Machine-learning estimates for possibly hypothetical materials:

- PtRu5Ta6 [Immm, no. 71]: ML-r2SCAN meta-GGA Poisson ratio 0.351
- In2Pd4Zr3 [C2/m, no. 12]: ML-r2SCAN meta-GGA Poisson ratio 0.380
- Ni2HfBaO14 [Pmm2, no. 25]: ML-r2SCAN meta-GGA Poisson ratio 0.303
- Nb5Ag [Cmmm]: ML-r2SCAN meta-GGA Poisson ratio 0.372
- Zr5O2N5 [P4/mmm, no. 123]: ML-r2SCAN meta-GGA Poisson ratio 0.264
- AgF4 [I4/mmm, no. 139]: ML-r²SCAN+rVV10 Poisson ratio 0.272
- AgCu4(NbO4)3 [C2/c]: ML-r2SCAN meta-GGA Poisson ratio 0.336
- Mn2HfB4 [Immm, no. 71]: ML-r2SCAN meta-GGA Poisson ratio 0.159
- ordered Ga0.75Al0.25 [Imm2, no. 44]: ML-r2SCAN meta-GGA Poisson ratio 0.412
- CaGe3 [P4/mmm, no. 123]: ML-r2SCAN meta-GGA Poisson ratio 0.241
- AuPd4Cr [C2/m, no. 12]: ML-r2SCAN meta-GGA Poisson ratio 0.358
- Gd4Si3 [I-43d]: ML-r²SCAN+rVV10 Poisson ratio 0.238
- C16H14N4O [P21, no. 4]: ML-r²SCAN+rVV10 Poisson ratio 0.311
- Zn6Pt5Ni [P2/m, no. 10]: ML-r2SCAN meta-GGA Poisson ratio 0.336
- Tl2Sb4S7 [P21/c]: ML-r²SCAN+rVV10 Poisson ratio 0.274
- PdPtCuSi [Pmmm]: ML-r2SCAN meta-GGA Poisson ratio 0.387
- MoTa3P6O24 [P1, no. 1]: ML-r²SCAN+U Poisson ratio 0.252
- MgSe4O13 [C2/c, no. 15]: ML-r2SCAN meta-GGA Poisson ratio 0.254
- Cu3OF4 [Cc]: ML-r2SCAN meta-GGA Poisson ratio 0.351
- Sn2Ga3CuAu3 [P-62m, no. 189]: ML-r2SCAN meta-GGA Poisson ratio 0.399
- GaCoSiSe4 [I-4, no. 82]: ML-r2SCAN meta-GGA Poisson ratio 0.248
- USbSe4 [C2/m, no. 12]: ML-r²SCAN+rVV10 Poisson ratio 0.278
- Pd7GaO12 [Fdd2, no. 43]: ML-r2SCAN meta-GGA Poisson ratio 0.362
- CuMg2AsO6 [R3]: ML-r²SCAN+U Poisson ratio 0.275
- Ni3Bi6Pd3S16 [Cmcm]: ML-r2SCAN meta-GGA Poisson ratio 0.293
- Ag3PtMg4 [P4/mmm, no. 123]: ML-r2SCAN meta-GGA Poisson ratio 0.323
- Sr2C [Fm-3m, no. 225]: ML-r2SCAN meta-GGA Poisson ratio 0.273
- Sr2TeF2 [P-3m1, no. 164]: ML-r2SCAN meta-GGA Poisson ratio 0.265
- ZnBe7Na8Cl3F21 [P312, no. 149]: ML-r2SCAN meta-GGA Poisson ratio 0.305
- CsHgO [I4/mmm]: ML-r²SCAN+rVV10 Poisson ratio 0.333
- PdY2La2N [C2221, no. 20]: ML-r²SCAN+rVV10 Poisson ratio 0.309
- Ta4PtZn2 [I4/mmm]: ML-r2SCAN meta-GGA Poisson ratio 0.324